Values estimated by a neural network (not first-principles results).

Within ML-r2SCAN+rVV10, amorphous Zr54Pb46 oxide (remark: a learned potential made the glass) is found to have an elastic modulus (E) of 59 GPa.
SiO2–GeO2–BaO glass (65 mol% SiO2, 19 mol% GeO2, 16 mol% BaO) was studied in ML-r2SCAN+rVV10 (remark: a learned potential made the glass), where its elastic modulus (E) equals 56 GPa.
Si0.44Nb0.34B0.22O1.82N0.16 glass was studied in ML-r2SCAN+rVV10 (remark: a learned potential made the glass), where its elastic modulus (E) equals 61 GPa.
Y60N9H31 glass (at.%, 2.066 g/cc) was studied in ML-r2SCAN+rVV10 (remark: a learned potential made the glass), where its elastic modulus (E) equals 59 GPa.